Surrogate-model predictions

compound; theory; work of separation [J/m²]
I4/m Ba2CaWO6(112) on Fd-3m ZnGa2O4(110); ML-predicted r2SCAN+rVV10; 1.6
film of Fe3Si (111) on PdCu3 (111); ML-predicted r2SCAN+rVV10; 3.2